Properties predicted by machine learning for possibly hypothetical materials (not first-principles results).

[ML-r2SCAN+rVV10] KRbS (space group Pnma), neutral Vac_K, K-rich chemical potentials: formation enthalpy = 2.89 eV
[ML-r2SCAN meta-GGA] Ru7Ni4Sc10Y8 (space group Pnma), neutral Vac_Sc, Sc-rich chemical potentials: formation enthalpy = 2.11 eV
[ML-r2SCAN meta-GGA] Ti2B3 (space group Cmcm), neutral Vac_B, B-rich chemical potentials: formation enthalpy = 2.89 eV
[ML-r2SCAN meta-GGA] Zn6Ge5 (space group P2_1/m), neutral Vac_Ge, Ge-rich chemical potentials: formation enthalpy = 0.94 eV
[ML-r2SCAN meta-GGA] C13H14BrNO3 (space group C2), neutral O vacancy, O-rich: formation enthalpy = 2.39 eV
[ML-r2SCAN meta-GGA] BaSnAu (space group I41md), neutral Sn vacancy, Sn-rich: formation enthalpy = 1.50 eV
[ML-r2SCAN meta-GGA] Zn2VO3(AsO4) (space group Cm), neutral Zn vacancy, Zn-rich: formation enthalpy = 6.32 eV
[ML-r2SCAN meta-GGA] Ti6CN (space group P-31c), neutral Vac_N, N-rich chemical potentials: formation enthalpy = 4.55 eV